Estimates, from a fitted model

Columns: ML-estimated Debye temperature θ_D [K]; ML-estimated volume per atom [Å³]; ML-estimated thermal conductivity [W m⁻¹ K⁻¹]
CdInCe: 209, 27, 1.70
Ar₀.₈I₀.₂: 93.8, 40, 1.91
Hf0.9V0.1RhGe: 304, 16.1, 3.72
K2NiSe2: 191, 28, 1.55
Hg₉Co₂Sr: 135, 21, 13.5
Sr₂Zn₀.₇₅Cd₀.₂₅P₂: 302, 26, 1.55
AuGa₂Y: 284, 19.1, 20.3
Au₆Ru₃K₂O₂₀: 193, 16.1, 3.25
Zr₂Cu₀.₁₂Sb₀.₈₈C: 397, 17.6, 16.5
PrP₂₀Ir₂: 450, 18.0, 5.7
Rh₆Cr₆C: 424, 12.6, 5.2
Au₂Pd: 206, 16.1, 202
Ni₉SrP₅: 404, 12.7, 9.8
NbHfP: 385, 16.7, 19.2
Ba0.9Sr0.1Al2O4: 438, 14.6, 2.74
NdHf4Se12 (Im-3): 207, 25, 1.27
PdW₄Si₃: 344, 14.2, 13.1
Fe1.57Rh0.43: 376, 12.7, 38.8
CsHf2P3O12: 415, 14.6, 3.14
CaRhSi3: 374, 17.1, 21.3
SrC₂Al₉: 508, 16.3, 9.0
Mg₂.₉₇Y₀.₀₃Sb₂: 226, 26, 1.58
MoTa₂Ti: 293, 17.2, 30.9
Rb₀.₈Cu₀.₂CaSb: 199, 36, 0.97